{"compound": "cubic ZrNi₄Cu", "space_group": "F-43m", "method": "ML-r2SCAN", "states at the Fermi level [per eV per atom]": 0.572}
{"compound": "monoclinic Sr₂CuPd₂", "space_group": "C2/m", "method": "ML-r2SCAN", "remark": "probably metallic, and in good metals electrons carry most of the heat", "minimum lattice thermal conductivity [W/(m K)]": 0.500}
{"compound": "monoclinic C₁₇H₁₅BrO", "space_group": "C2", "method": "ML-r2SCAN", "r2SCAN gap without the coupling [eV]": 3.25}
{"compound": "monoclinic Ba₂YWO₆", "space_group": "P2₁/c", "method": "ML-r2SCAN+U shifted to the HSE06 gap", "refractive index at long wavelengths": 2.29}
{"compound": "tetragonal TaSbP₂O₁₀", "space_group": "P4/n", "method": "ML-DD-r2SCANH with spin-orbit coupling", "excess of the least direct gap over the band gap by DD-r2SCANH [eV]": 0.124}
{"compound": "monoclinic MgAl₂In₅Sb₄", "space_group": "C2/m", "method": "ML-r2SCAN", "resistivity times mean free path along worst axis [×10⁻¹⁶ Ω m²]": 56}
{"compound": "amorphous 90SiO2·5MgO·5TiO2", "method": "ML-r2SCAN with HSE06's shift", "remark": "a learned potential made the glass; this method failed a lab check", "refractive index at 633 nm": 1.503}
{"compound": "tetragonal Rh₂ZnSr₂", "space_group": "P4/mbm", "method": "ML-r2SCAN", "interband ε2 (3 eV)": 11.2}
{"compound": "NH4(H3VO4)(H2VO4)", "space_group": "P21/c", "method": "ML-r2SCAN+rVV10", "distance to the next valence band [eV]": 0.000}
{"compound": "NiCuAs2", "space_group": "P-3m1", "method": "ML-r2SCAN", "vibrational free energy (200 K) [meV/atom]": 5.6}
{"compound": "Ca3NiIrO6", "space_group": "P-1", "method": "ML-r2SCAN+U", "widest phonon gap [cm-1]": 21}
{"compound": "rhombohedral MgInPSe", "space_group": "R3m", "system": "300 K", "method": "ML-r2SCAN+rVV10", "lattice thermal diffusivity [mm²/s]": 13.0}